# Predictions of a model fitted to DFT (not first-principles results)

We ran ML-HSE06 with spin–orbit coupling on In0.1875Ga0.8125As0.5P0.5/Al0.375Ga0.625P on GaAs0.5P0.5(001) (remark: this method failed a lab check) and found that its valence band offset Ev(In0.1875Ga0.8125As0.5P0.5) − Ev(Al0.375Ga0.625P) is 0.52 eV.
We ran ML-HSE06 with spin–orbit coupling on the ZnSe0.6875Te0.3125/AlAs heterojunction, coherently strained to (110)-oriented InAs (remark: this method failed a lab check) and found that its valence band offset Ev(ZnSe0.6875Te0.3125) − Ev(AlAs) is -0.18 eV.
When the InAs/ZnSe0.6875Te0.3125 heterojunction, coherently strained to (001)-oriented GaSb is calculated with ML-HSE06 with spin–orbit coupling (remark: this method failed a lab check), the valence band offset Ev(InAs) − Ev(ZnSe0.6875Te0.3125) is 0.26 eV.
We ran ML-HSE06 with spin–orbit coupling on the Ge/Si0.40625Ge0.59375 heterojunction, coherently strained to (110)-oriented GaAs (remark: this method failed a lab check) and found that its valence band offset Ev(Ge) − Ev(Si0.40625Ge0.59375) is 0.27 eV.
We ran ML-HSE06 with spin–orbit coupling on the Si0.875Ge0.125/Si heterojunction, coherently strained to (001)-oriented Si0.40625Ge0.59375 (remark: this method failed a lab check) and found that its valence band offset Ev(Si0.875Ge0.125) − Ev(Si) is 0.06 eV.
We ran ML-HSE06 with spin–orbit coupling on the In0.625Ga0.375P/GaAs0.1875P0.1875Sb0.625 heterojunction, coherently strained to (001)-oriented GaAs (remark: this method failed a lab check) and found that its valence band offset Ev(In0.625Ga0.375P) − Ev(GaAs0.1875P0.1875Sb0.625) is -1.11 eV.
We ran ML-HSE06 with spin–orbit coupling on the AlSb/AlAs0.125Sb0.875 heterojunction, coherently strained to (001)-oriented InAs (remark: this method failed a lab check) and found that its valence band offset Ev(AlSb) − Ev(AlAs0.125Sb0.875) is 0.09 eV.
We ran ML-HSE06 with spin–orbit coupling on In0.25Ga0.75P/In0.125Al0.5Ga0.375As on Si0.75Ge0.25(001) (remark: this method failed a lab check) and found that its valence band offset Ev(In0.25Ga0.75P) − Ev(In0.125Al0.5Ga0.375As) is -0.32 eV.
When the Si0.28125Ge0.71875/Si0.625Ge0.375 heterojunction, coherently strained to (001)-oriented Si0.75Ge0.25 is calculated with ML-HSE06 with spin–orbit coupling (remark: this method failed a lab check), the valence band offset Ev(Si0.28125Ge0.71875) − Ev(Si0.625Ge0.375) is 0.37 eV.
We ran ML-HSE06 with spin–orbit coupling on In0.5Ga0.5P/In0.4375Ga0.5625P on GaAs0.625P0.375(110) (remark: this method failed a lab check) and found that its valence band offset Ev(In0.5Ga0.5P) − Ev(In0.4375Ga0.5625P) is 0.02 eV.
We ran ML-HSE06 with spin–orbit coupling on the ZnSe0.625Te0.375/GaAs0.9375P0.0625 heterojunction, coherently strained to (001)-oriented GaAs (remark: this method failed a lab check) and found that its valence band offset Ev(ZnSe0.625Te0.375) − Ev(GaAs0.9375P0.0625) is -0.24 eV.
We ran ML-HSE06 with spin–orbit coupling on the In0.6875Ga0.3125As0.25P0.75/GaP0.6875Sb0.3125 heterojunction, coherently strained to (001)-oriented InP (remark: this method failed a lab check) and found that its valence band offset Ev(In0.6875Ga0.3125As0.25P0.75) − Ev(GaP0.6875Sb0.3125) is -0.51 eV.
We ran ML-HSE06 with spin–orbit coupling on the In0.875Ga0.125P/InAs0.875Sb0.125 heterojunction, coherently strained to (001)-oriented GaP (remark: this method failed a lab check) and found that its valence band offset Ev(In0.875Ga0.125P) − Ev(InAs0.875Sb0.125) is -0.89 eV.
We ran ML-HSE06 with spin–orbit coupling on the Si0.59375Ge0.40625/Si0.125Ge0.875 heterojunction, coherently strained to (001)-oriented Si0.75Ge0.25 (remark: this method failed a lab check) and found that its valence band offset Ev(Si0.59375Ge0.40625) − Ev(Si0.125Ge0.875) is -0.50 eV.
We ran ML-HSE06 with spin–orbit coupling on the InAs0.1875P0.8125/Al0.625Ga0.375As heterojunction, coherently strained to (001)-oriented ZnSe (remark: this method failed a lab check) and found that its valence band offset Ev(InAs0.1875P0.8125) − Ev(Al0.625Ga0.375As) is 0.19 eV.
We ran ML-HSE06 with spin–orbit coupling on the InAs/In0.125Ga0.875As0.5P0.5 heterojunction, coherently strained to (001)-oriented AlAs0.5625P0.4375 (remark: this method failed a lab check) and found that its valence band offset Ev(InAs) − Ev(In0.125Ga0.875As0.5P0.5) is 0.61 eV.